Values estimated by a neural network for possibly hypothetical materials (not simulated directly)

When Amm2 KNbO3(100) on R-3m Ba3As2O8(01-15) is calculated with ML-r2SCAN+rVV10 with HSE06 band edges, the valence band offset ΔEv (positive if lower in Ba3As2O8) is 0.84 eV.
When monoclinic ScSnF (scandium tin fluoride) (Pm) is calculated with ML-PBEsol + spin-orbit coupling, the electrical resistivity at 300 K is 30.7 micro-ohm cm.
When P63/mmc Zr2InN(0001) on P42/nmc ZrO2(001) is calculated with ML-r2SCAN+rVV10 (remark: this method failed a lab check), the work of separation (WoS) is 2.83 J/m².
We ran ML-r2SCAN on largely disordered PtTi/a-HfO2, with 2 interfacial O atoms per nm² (remark: a learned potential made the glass) and found that its work per unit area to separate the interface without relaxation is 4.09 J/m².
We ran ML-r2SCAN+rVV10 with HSE06 band edges on a film of CoAl (110) on CdTe (110) (remark: this method failed a lab check) and found that its Schottky barrier height for electrons is -0.10 eV.
We ran an ML model of the study of a defect (r2SCAN, against HSE06's band edges) on Li on Mg's site in AgMg2InS4 (I-4) (remark: further charges may be stable) and found that its E_f(defect) at EF = (EV + EC)/2 for the most favorable chemical potentials is 0.36 eV.
We ran ML-r2SCAN on triclinic HgAg2SiS4 (P1) and found that its optical permittivity ε_opt is 6.71.
When Rb2PtS2 (011) with a Sr3Sn2O7 (100) overlayer is calculated with ML-r2SCAN+rVV10 (remark: this method failed a lab check), the work of separation (WoS) is 0.54 J/m².